Estimated by a model fitted to DFT

According to estimated HSE06, a single Fe interstitial directly beside one Sn atom in place of a host Zn atom in zinc-blende ZnS has a Fermi-level-dependent binding energy at the valence band's top of -1.74 eV.
According to ML-predicted HSE06, I at a site normally held by O and interstitial Cl on neighbouring sites in wurtzite BeO (P63mc) has an association energy for I_O(+1) + Cl_i(-1) → I_O–Cl_i(0) of 1.93 eV.